A fitted model's guesses for possibly hypothetical materials (not first-principles results):

At the ML-r2SCAN level, SrZr₈ZnO₁₈ (C2/m, no. 12) shows a m_e* of 2.33 mₑ. At the ML-r2SCAN+rVV10 level, the Nb₂C(100) [Pnma]/SiO₂(001) [P4₁2₁2] interface (remark: this method failed a lab check) shows an interface separation energy of 2.79 J/m2. According to ML-r2SCAN, the (13-1) surface of LiCu3Tc2O6 (C2/m) has a r²SCAN adsorption energy of NH₃ of -1.35 eV. According to ML-r2SCAN with HSE06 band edges, Nb replacing C (Nb_C) in LaYNiCO₆ (P2₁/c, no. 14) (growth conditions most conducive to defect formation) (remark: further charges may be stable) has a defect formation energy at mid-gap of 2.17 eV. According to ML-r2SCAN, Mg₁₆RhSn₁₅O₄₈ (R3, no. 146) has an estimated band-gap energy of 0.69 eV. At the ML model of a dielectric-dependent hybrid + SOC level, the CaHfO₃/Ba₀.₅Sr₀.₅Hf₀.₂₅Ti₀.₇₅O₃ interface, (001) orientation, at the in-plane lattice constant of K₀.₅Na₀.₅TaO₃ (remark: this method failed a lab check) shows a CBM of Ba₀.₅Sr₀.₅Hf₀.₂₅Ti₀.₇₅O₃ relative to CaHfO₃ of -2.68 eV. At the ML-r2SCAN with HSE06 band edges level, V on Li's site in Li4BaP2 (P21/c) (remark: further charges may be stable) shows a (0/-1) thermodynamic transition level above the valence band edge of 1.55 eV. According to ML-r2SCAN+rVV10, CdNi2O4 (R-3m) has an estimated band-gap energy of 0.00 eV. At the ML-r2SCAN+rVV10 level, the Pb₂ZrTiO₆(100) [I4mm] [perovskite (110)]/CoSi(100) [P2₁3] interface (remark: this method failed a lab check) shows an interface separation energy of 1.78 J/m2. According to ML-r2SCAN, V₂Cr₂Ge (I4/mmm, no. 139) has a resistivity ρ at 300 K of 35.9 micro-ohm cm. According to ML-r2SCAN, V as a dilute alloying solute in Y (P6₃/mmc, no. 194) has a solution enthalpy referenced to the pure solute element of 0.95 eV. At the ML-r2SCAN level, crystalline Mo₃VC₄ on an a-HfSiO₄ substrate, interfacial oxygen 7 nm⁻² (remark: a learned potential made the glass; this method failed a lab check) shows an effective work function of 4.84 eV. According to ML-r2SCAN, CeGePd₄Pt₆ (Cm, no. 8) has a bare plasma frequency ω_pl of 2.77 eV. At the ML-r2SCAN+U level, a neutral O vacancy (V_O) in MnCrTiO₆ (P4₂nm, no. 102) (O-rich) shows an E_form of 1.82 eV. According to ML-r2SCAN, a-Sr₀.₄₇Si₀.₃₃Al₀.₂O₁.₄₃ (remark: a learned potential made the glass) has a formation energy per atom (ΔE_f) of -3.19 eV per atom. According to ML-r2SCAN+rVV10, the NiAl(110) [Pm3̄m]/Sr₂TiO₄(001) [I4/mmm] interface (remark: this method failed a lab check) has an interface separation energy of 1.14 J/m2.